Estimated by a model fitted to DFT

formula  space group  system  theory  activation energy for migration [eV]
NiSi  Pnma  Al_Si–V_Si complex, orthorhombic  surrogate r2SCAN  1.65